At the ML-HSE06 level, Ce₂EuS₂F₄ (I4/mmm, #139) shows an estimated bandgap energy of 0.11 eV. At the ML-HSE06 level, RbScMgSe₃ (Cmcm, #63) shows an estimated bandgap energy of 2.79 eV. According to ML-HSE06, ordered Mg₀.₅Zn₀.₅Se₂ (P4/n, #85) has an estimated bandgap energy of 2.08 eV. According to ML-G0W0 with spin-orbit coupling, Rb3LiOsO4 (P-1) has an estimated bandgap energy of 2.95 eV. According to ML-HSE06, Zr₂S₃ (C2/m, #12) has an estimated bandgap energy of 0.00 eV. According to ML-HSE06, CsTl₂ZnCl₅ (Immm, #71) has an estimated bandgap energy of 4.38 eV. According to ML-HSE06, Cs₃Sr₃Ca₉Sb₂As₇ (P-1, #2) has an estimated bandgap energy of 1.91 eV. At the ML-HSE06 level, C₉H₆FNO₃S (P-1, #2) shows an estimated bandgap energy of 3.72 eV. According to ML-HSE06, ThBe₄Si₉N₁₆ (P312, #149) has an estimated bandgap energy of 4.27 eV. At the ML-HSE06 level, Ba2Sr2AlSbO (I4mm) shows an estimated bandgap energy of 0.00 eV. According to ML-GW (G0W0 from r2SCAN), ordered Cd₀.₂₅Hg₀.₂₅Zn₀.₅Se (I-42m, #121) has an estimated bandgap energy of 1.55 eV. According to ML-DD-r2SCANH with spin-orbit coupling, TlCuPS₃ (P2₁/c, #14) has an estimated bandgap energy of 3.05 eV. At the ML-HSE06 level, Mn2CrFeTe6 (R3) shows an estimated bandgap energy of 0.00 eV. At the ML-DD-r2SCANH level, ScVCo₂Sb₂ (Pmn2₁, #31) shows an estimated bandgap energy of 0.89 eV. According to ML-DD-r2SCANH with spin-orbit coupling, MgTiSiO₅ (Cc, #9) has an estimated bandgap energy of 5.87 eV. According to ML-DD-RSH-CAM with spin-orbit coupling, Cu₂HgSiTe₄ (Pc, #7) has an estimated bandgap energy of 1.07 eV.